Machine-learning estimates for possibly hypothetical materials (not simulated directly).

InAs0.4375P0.5625/Cd0.1875Mg0.8125S0.9375Te0.0625 heterojunction, coherently strained to (001)-oriented GaAs / ML-HSE06 with spin–orbit coupling (remark: this method failed a lab check) / conduction band offset (Cd0.1875Mg0.8125S0.9375Te0.0625 relative to InAs0.4375P0.5625) 0.71 eV
GaAs0.3125Sb0.6875/Hg0.25Zn0.25Cd0.0625Mg0.4375Se on In0.25Ga0.75As(001) / ML-HSE06 with spin–orbit coupling (remark: this method failed a lab check) / conduction band offset (Hg0.25Zn0.25Cd0.0625Mg0.4375Se relative to GaAs0.3125Sb0.6875) -0.48 eV